formula; space group; functional; vibrational free energy (298 K) [meV/atom]
calcium zirconium nitride (Ca3ZrN3); #63; ML-r²SCAN; 24